At the ML-r2SCANh level, monoclinic ytterbium bismuth oxide YbBiO<sub>4</sub> (space group P2/c, #13) shows an electronic dielectric constant of 5.57.
According to ML-r²SCAN, orthorhombic yttrium tantalum oxide Y<sub>3</sub>TaO<sub>7</sub> (space group C222<sub>1</sub>, #20) has an electronic part of the relative permittivity at the r²SCAN level of 4.17.
At the ML-HSE06, on the structure from r2SCAN+U level, triclinic AlNi<sub>2</sub>Mg<sub>3</sub>Li<sub>2</sub>O<sub>8</sub> (space group P-1, #2) shows an electronic dielectric constant of 4.21.
At the ML-r2SCAN+U and HSE06 level, cubic nickel cobalt oxide Ni<sub>7</sub>Co<sub>2</sub>O<sub>9</sub> (space group Fm-3m, #225) shows an electronic dielectric constant of 4.96.
At the ML-HSE level, monoclinic WBaTeO<sub>5</sub>Br<sub>2</sub> (space group P2<sub>1</sub>/c, #14) shows an electronic dielectric constant of 3.99.
At the ML-HSE level, tetragonal Th<sub>3</sub>Ca<sub>4</sub>SiO<sub>12</sub> (space group P4/mmm, #123) shows an electronic dielectric constant of 3.59.
According to ML-HSE, tetragonal calcium iron vanadium oxide Ca<sub>5</sub>Fe<sub>6</sub>V<sub>4</sub>O<sub>24</sub> (space group I4<sub>1</sub>22, #98) has an electronic dielectric constant of 4.22.
According to ML-HSE, orthorhombic Sn<sub>2</sub>Ni<sub>6</sub>Mg<sub>3</sub>Hf<sub>2</sub>O<sub>17</sub> (space group Pmmn, #59) has an electronic dielectric constant of 3.88.
According to ML-r²SCAN, NaSn(HPO4)F (space group P21/c) has an electronic part of the relative permittivity at the r²SCAN level of 2.95.
According to ML-r²SCAN, tetragonal Cd<sub>5</sub>Te<sub>4</sub>Se (space group P-4m2, #115) has an electronic dielectric constant of 7.32.
At the ML-r²SCAN level, trigonal manganese chromium hafnium oxide MnCrHfO<sub>7</sub> (space group P-3, #147) shows an electronic part of the relative permittivity at the r²SCAN level of 4.85.
At the ML-r²SCAN level, orthorhombic SrGeAsSe (space group Pca2<sub>1</sub>, #29) shows an electronic part of the relative permittivity at the r²SCAN level of 9.0.
At the ML-r²SCAN level, monoclinic sodium molybdate (space group C2, #5) shows an electronic part of the relative permittivity at the r²SCAN level of 2.75.
At the ML-r²SCAN level, tetragonal strontium barium tin oxide Sr<sub>2</sub>BaSn<sub>2</sub>O<sub>7</sub> (space group P-42<sub>1</sub>m, #113) shows an electronic dielectric constant of 3.57.
According to ML-r2SCAN and r2SCAN+rVV10, monoclinic SeTe (space group C2, #5) has an electronic dielectric constant of 17.1.
According to ML-r2SCAN+U and HSE06, TiNi2As2W2O13 (space group R3) has an electronic dielectric constant of 4.15.
According to ML-HSE, monoclinic Mg<sub>2</sub>SiTe<sub>4</sub> (space group P2<sub>1</sub>/m, #11) has an electronic dielectric constant of 7.34.
At the ML-HSEsol level, Rb2Sn4SI8 (space group I4/m) shows an electronic dielectric constant of 5.45.
At the ML-HSE06, on the structure from r2SCAN+rVV10 level, triclinic potassium tin niobium oxide KSnNbO<sub>5</sub> (space group P-1, #2) shows a HSE06 electronic dielectric constant of 3.60.
At the ML-HSE level, rhombohedral CaNi<sub>2</sub>P<sub>2</sub>O<sub>8</sub> (space group R-3, #148) shows an electronic dielectric constant of 3.11.
At the ML-HSE level, monoclinic KH<sub>5</sub>P<sub>2</sub>O<sub>6</sub> (space group C2/c, #15) shows an electronic dielectric constant of 2.21.
According to ML-r²SCAN, orthorhombic Si<sub>4</sub>CN<sub>4</sub> (space group Pna2<sub>1</sub>, #33) has an electronic part of the relative permittivity at the r²SCAN level of 4.55.
According to ML-r²SCAN, monoclinic silver yttrium molybdate (space group C2/m, #12) has an electronic dielectric constant of 4.38.
According to ML-r2SCANh, monoclinic CuCdMnGeTe<sub>3</sub>S (space group Cm, #8) has an electronic dielectric constant of 9.8.